Task: estimate the ML-r2SCAN meta-GGA result for tetragonal B9SrTa2 (P4/mmm, tetragonal).
Answer: energy of cohesion 6.49 eV/atom